Estimates for ideal, clean interfaces

Task: estimate the ML-predicted r2SCAN+rVV10 result for Sn-ended CaSnO3(010) (orthorhombic perovskite type) covered by CuAu(101) (remark: this method failed a lab check: a work of adhesion's change between two substrates).
Answer: ideal work of separation (W_sep) 1.41 J/m²

Task: estimate the ML-predicted r2SCAN+rVV10 result for Pm-3m VRh3(110) on P-62m TaN(10-11).
Answer: separation work 3.95 J/m²

Q: What does ML-predicted r2SCAN+rVV10 give for orthorhombic AlTaO4(010) covered by monoclinic ZnSiO3(110)?
A: The separation work is 1.07 J/m².

Q: What does ML-predicted r2SCAN+rVV10 give for hexagonal Na3Sb(0001) covered by hexagonal WB2(0001) (remark: this method failed a lab check: work of separation)?
A: The separation work is 1.42 J/m².

Q: What does ML-predicted r2SCAN+rVV10 give for VC(001) (rock salt type) covered by CuPd(110) (remark: this method has passed no lab check, and failed one on pairs that react)?
A: The ideal work of separation (W_sep) is 2.68 J/m².

Q: What does ML-predicted r2SCAN+rVV10 give for cubic Laves phase YRh2(100) covered by orthorhombic YSi(001)?
A: The separation work is 2.97 J/m².

Task: estimate the ML-predicted r2SCAN+rVV10 result for orthorhombic AlGaN2(110) [wurtzite (10-10)] covered by D8m W5Si3(100) (remark: this method failed a lab check: work of separation).
Answer: separation work 1.9 J/m²

Q: What does ML-predicted r2SCAN+rVV10 give for orthorhombic Zr3AlN(021) covered by cubic Ca(111)?
A: The separation work is 2 J/m².

Task: estimate the ML-predicted r2SCAN+rVV10 result for TaN(10-10) (P-6m2) covered by tetragonal Ni3P(100).
Answer: separation work 2.06 J/m²

Q: What does ML-predicted r2SCAN+rVV10 give for rhombohedral Ti2O3(0001) covered by monoclinic Ta2Te3(20-1)?
A: The separation work is 1.12 J/m².

Q: What does ML-predicted r2SCAN+rVV10 give for orthorhombic Nb3B4(001) covered by tetragonal TaMoN(001)?
A: The separation work is 2.59 J/m².

Q: What does ML-predicted r2SCAN+rVV10 give for P63/mmc RhTe(10-11) on Fm-3m Na2O(111) (remark: this method failed a lab check: work of separation)?
A: The separation work is 0.78 J/m².